crystal & symmetry & theory & result \\
\hline
NASICON-type CaZr$_4$P$_6$O$_{24}$ & - & ML-r²SCAN shifted to the HSE06 gap & direct absorption at 589 nm 0.0 per μm \\
MnGaBrI2 & P21/m & ML-r²SCAN+rVV10 & distance to the next conduction band 0.10 eV \\
GaTl$_3$Al$_4$Se$_{12}$ & P4$_2$/mcm, no. 132 & ML-r²SCAN+rVV10 and r²SCAN & elastic constant (C44) 12.9 GPa \\
Sn$_3$Ga$_5$In$_3$Ti$_6$Sc$_3$N$_4$ & Cmmm, no. 65 & ML-DFT-r2SCAN & Young's modulus 149 GPa \\